Learned estimates of DFT results for known or invented materials (not calculations)

Formula; Space group; Method; Electron mass (in the ab plane) [m_e]
C20H20CuF6N4P; I-4; ML-r2SCAN+rVV10; 5.4
Tl2IrF6; P-3m1; ML-DFT-r2SCAN; 22.3
CeNpO4; R-3m; ML-DFT-r2SCAN; 7.1
Tm4Ge3P12Se21S6; P4; ML-r2SCAN+rVV10; 1.41
RaCo2V2O8; I41/acd; ML-r2SCAN+U; 7.3
HgSmS2; R-3m; ML-r2SCAN+rVV10; 0.69
RbKH2Cl4; I422; ML-r2SCAN+rVV10; 0.44
Sc3AlC6O12; P6_3/mmc; ML-DFT-r2SCAN; 2.37